Approximate values from a learned model for materials that may not exist (not simulated directly)

amorphous Sn0.6Ti0.4O2 on GaP was studied in ML-r2SCAN with hybrid band edges (remark: a learned potential made the glass; this method failed a lab check), where its ΔE_c (barrier for electrons) equals -0.44 eV.
Ge₀.₆Hf₀.₄O₁.₂₂N₀.₅₂ on top of Ga₂AsP was studied in ML-r2SCAN with hybrid band edges (remark: a learned potential made the glass; this method failed a lab check), where its ΔE_c (barrier for electrons) equals 0.83 eV.
Within ML-r2SCAN with hybrid band edges, Dy₀.₈Ga₀.₂O₁.₅ on top of 1L MoSe₂ (remark: a learned potential made the glass; this method failed a lab check; 4f levels left out) is found to have a ΔE_c (barrier for electrons) of 2.56 eV.
Al₀.₉Sc₀.₁O₁.₅ on top of 4H-SiC was studied in ML-r2SCAN with hybrid band edges (remark: a learned potential made the glass; this method failed a lab check), where its ΔE_c (barrier for electrons) equals 1.07 eV.
Within ML-r2SCAN with hybrid band edges, amorphous Si0.8Ho0.2O1.9 on 4H-SiC (remark: a learned potential made the glass; this method failed a lab check; 4f levels left out) is found to have a ΔE_c (barrier for electrons) of 2.35 eV.
P₂O₅ on top of Si was studied in ML-r2SCAN with hybrid band edges (remark: a learned potential made the glass; this method failed a lab check), where its ΔE_c (barrier for electrons) equals 3.93 eV.
Within ML-r2SCAN with hybrid band edges, Hf₀.₉Y₀.₁O₁.₉₅ on top of SiGe (remark: a learned potential made the glass; this method failed a lab check) is found to have a ΔE_c (barrier for electrons) of 2.06 eV.
Ge₀.₅Nb₀.₅O₁.₃₇N₀.₅₉ on top of 1L WS₂ was studied in ML-r2SCAN with hybrid band edges (remark: a learned potential made the glass; this method failed a lab check), where its ΔE_c (barrier for electrons) equals 0.04 eV.
Within ML-r2SCAN with hybrid band edges, ZrZnO₃ on top of 4H-SiC (remark: a learned potential made the glass; this method failed a lab check) is found to have a ΔE_c (barrier for electrons) of -0.15 eV.
TiO₂ on top of 1L WS₂ was studied in ML-r2SCAN with hybrid band edges (remark: a learned potential made the glass; this method failed a lab check), where its ΔE_c (barrier for electrons) equals -0.03 eV.
Tb₀.₈La₀.₂O₁.₅ on top of InGaSb₂ was studied in ML-r2SCAN with hybrid band edges (remark: a learned potential made the glass; this method failed a lab check; 4f levels left out), where its ΔE_c (barrier for electrons) equals 2.67 eV.
amorphous Zr0.8Sn0.2O2 on GaN was studied in ML-r2SCAN with hybrid band edges (remark: a learned potential made the glass; this method failed a lab check), where its ΔE_c (barrier for electrons) equals 0.73 eV.
Within ML-r2SCAN with hybrid band edges, Al₀.₉Si₀.₁N₁.₀₃ on top of GaN (remark: a learned potential made the glass; this method failed a lab check) is found to have a ΔE_c (barrier for electrons) of 1.13 eV.
Hf₀.₆Sr₀.₄O₁.₆ on top of GaN was studied in ML-r2SCAN with hybrid band edges (remark: a learned potential made the glass; this method failed a lab check), where its ΔE_c (barrier for electrons) equals 1.91 eV.
Within ML-r2SCAN with hybrid band edges, amorphous Sc0.7Ga0.3O1.5 on Ge (remark: a learned potential made the glass; this method failed a lab check) is found to have a ΔE_c (barrier for electrons) of 2.25 eV.
Ta₀.₈Nb₀.₂O₂.₅ on top of Ge was studied in ML-r2SCAN with hybrid band edges (remark: a learned potential made the glass; this method failed a lab check), where its ΔE_c (barrier for electrons) equals 1.38 eV.
Within ML-r2SCAN with hybrid band edges, Ga₀.₅Y₀.₅O₁.₀₉N₀.₂₇ on top of 4H-SiC (remark: a learned potential made the glass; this method failed a lab check) is found to have a ΔE_c (barrier for electrons) of -0.37 eV.
Hf₀.₇Ta₀.₃O₂.₁₅ on top of GaAs was studied in ML-r2SCAN with hybrid band edges (remark: a learned potential made the glass; this method failed a lab check), where its ΔE_c (barrier for electrons) equals 1.72 eV.
In₀.₆Ge₀.₄O₁.₇ on top of GaN was studied in ML-r2SCAN with hybrid band edges (remark: a learned potential made the glass; this method failed a lab check), where its ΔE_c (barrier for electrons) equals -0.86 eV.
B₀.₈Mg₀.₂O₁.₄ on top of 1L MoS₂ was studied in ML-r2SCAN with hybrid band edges (remark: a learned potential made the glass; this method failed a lab check), where its ΔE_c (barrier for electrons) equals 3.37 eV.
Lu₀.₉Ti₀.₁O₁.₅₅ on top of InGaAs₂ was studied in ML-r2SCAN with hybrid band edges (remark: a learned potential made the glass; this method failed a lab check), where its ΔE_c (barrier for electrons) equals 2.70 eV.
Within ML-r2SCAN with hybrid band edges, Y₂O₃ on top of SiGe (remark: a learned potential made the glass; this method failed a lab check) is found to have a ΔE_c (barrier for electrons) of 1.87 eV.
Within ML-r2SCAN with hybrid band edges, Si₀.₉Al₀.₁O₁.₁₉N₀.₅₁ on top of Ge (remark: a learned potential made the glass; this method failed a lab check) is found to have a ΔE_c (barrier for electrons) of 3.78 eV.
Within ML-r2SCAN with hybrid band edges, amorphous B0.7Al0.3O1.5 on Si (remark: a learned potential made the glass; this method failed a lab check) is found to have a ΔE_c (barrier for electrons) of 2.95 eV.
Within ML-r2SCAN with hybrid band edges, BAcO₃ on top of 4H-SiC (remark: a learned potential made the glass; this method failed a lab check) is found to have a ΔE_c (barrier for electrons) of 1.11 eV.
amorphous Sc2O3 on GaP was studied in ML-r2SCAN with hybrid band edges (remark: a learned potential made the glass; this method failed a lab check), where its ΔE_c (barrier for electrons) equals 1.32 eV.
Within ML-r2SCAN with hybrid band edges, amorphous P0.7Y0.3O1.6N0.4 on SiGe (remark: a learned potential made the glass; this method failed a lab check) is found to have a ΔE_c (barrier for electrons) of 3.44 eV.
amorphous La0.7Nb0.3O1.8 on GaN was studied in ML-r2SCAN with hybrid band edges (remark: a learned potential made the glass; this method failed a lab check), where its ΔE_c (barrier for electrons) equals 1.59 eV.
Within ML-r2SCAN with hybrid band edges, Zn₀.₇Zr₀.₃O₀.₇₉N₀.₃₄ on top of 1L MoSe₂ (remark: a learned potential made the glass; this method failed a lab check) is found to have a ΔE_c (barrier for electrons) of 0.97 eV.
Within ML-r2SCAN with hybrid band edges, Sc₀.₇Si₀.₃O₁.₆₅ on top of InAlAs₂ (remark: a learned potential made the glass; this method failed a lab check) is found to have a ΔE_c (barrier for electrons) of 2.24 eV.
Within ML-r2SCAN with hybrid band edges, Lu₂O₃ on top of 1L MoSe₂ (remark: a learned potential made the glass; this method failed a lab check) is found to have a ΔE_c (barrier for electrons) of 2.72 eV.
Within ML-r2SCAN with hybrid band edges, B₀.₆Nb₀.₄O₁.₉ on top of Si₃Ge (remark: a learned potential made the glass; this method failed a lab check) is found to have a ΔE_c (barrier for electrons) of 0.83 eV.